Estimates, from a fitted model

ML-estimated band-gap energy [eV]
Rb$_{19}$Hg$_7$H$_{19}$C$_4$Se$_{19}$N$_4$: 2.1
B0.3C0.7: 1.8
Ni$_5$Te$_4$I$_{0.2}$Br$_{1.8}$O$_{12}$: 3.1
Sb$_{1.99}$As$_{0.01}$Se$_3$: 1.1
CaH$_4$C$_3$BrN$_3$O$_3$: 4.3
Eu0.7Ba0.3Zn2As2: 0.9
P4$_3$2$_1$2 CdSb$_2$: 0.62
KGd(TeO3)2: 3.7
Fe$_4$P$_{12}$V: 0.11
S$_4$SrZn$_3$: 3.3
Rb$_2$Se$_8$Si$_3$Zn: 3.0
Zn$_{0.87}$Mn$_{0.13}$Ga$_2$Se$_4$: 2.4
Sr$_2$Ni$_{0.8}$Mg$_{0.2}$WO$_6$: 3.2
AlS$_2$Tl: 2.7
FeK$_5$O$_{16}$W$_4$: 2.4
Cs$_2$Sb$_2$Se$_{10}$Sn$_3$: 1.6
CdSe$_{0.34}$S$_{0.66}$: 2.1
Cd$_4$Ga$_5$RbTe$_{12}$: 1.6
B$_3$KOP$_2$S$_9$: 3.5
CaCr$_2$S$_4$: 1.4
Ag$_2$Mn$_3$O$_7$: 1.3
BaLi2Gd4SnS10: 2.4
Na$_2$Se$_{0.8}$S$_{0.2}$: 2.1
P2$_1$ BiCsHf$_2$Se$_6$: 1.1
Er$_{0.9}$Dy$_{0.1}$FeO$_3$: 2.1
Fm-3m Na0.94Bi0.06Cl: 5.6
Cs4Ag0.1Cu2.9Bi9S17: 0.63
ErGeS$_{10}$Y$_3$Zn$_2$: 2.6
P-3m1 Ca$_5$O$_{15}$Ta$_4$: 4.4
Cd0.94Zn0.06Te: 1.5
AsKNd$_3$Sb$_3$Sn: 0.26
Al2CoSe4: 2.1